1. CrKLiO₄ in Pna2₁: ML-HSE electronic contribution to the dielectric constant 2.63
2. TiNbVIr in C2/m: ML-r²SCAN plasma frequency ω_p 4.23 eV
3. I4/mmm CaO2(001) on Pnma BiF3(101): ML-r²SCAN+rVV10 (remark: this method failed a lab check) interface separation energy 0.47 J/m^2
4. RhPb2 on BeTe(001): ML-r²SCAN with HSE06 band edges (remark: this method failed a lab check) n-SBH 1.95 eV
5. a-Sb₂₄Ge₉Se₅₃Te₁₄: ML-r²SCAN with HSE06's shift (remark: a learned potential made the glass; this method failed a lab check) predicted optical band gap E_g from the Tauc plot 1.26 eV
6. amorphous 56.2La₂O₃-22.3Al₂O₃-21.4SiO₂ (mol%): ML-r²SCAN (remark: a learned potential made the glass) E_form -3.46 eV atom⁻¹
7. CrB/BeTe(001) metal-semiconductor junction: ML-r²SCAN with HSE06 band edges (remark: this method failed a lab check) n-SBH 2.01 eV
8. cubic Ta₃Al₂C(110)/H-phase Ti₂AlN(0001): ML-r²SCAN+rVV10 (remark: this method failed a lab check) interface separation energy 4.46 J/m^2
9. a-As₂₂Sb₆S₇₂: an ML model of a learned potential volumetric mass density 2.85 g/cm3
10. Cr in Im-3m, dilute P solute: ML-r²SCAN dissolution energy from the elemental solute -0.10 eV
11. EuF₈MnRa in P-1: ML-r²SCAN+U (remark: without LO-TO splitting) highest optical phonon frequency at Γ 576 cm-1
12. Al₀.₅Ga₀.₅P/AlAs₀.₈₁₂₅P₀.₁₈₇₅, coherently strained to (001)-oriented In₀.₀₆₂₅Al₀.₉₃₇₅P: ML-HSE06 + SOC (remark: this method failed a lab check) CBM of AlAs₀.₈₁₂₅P₀.₁₈₇₅ relative to Al₀.₅Ga₀.₅P -0.16 eV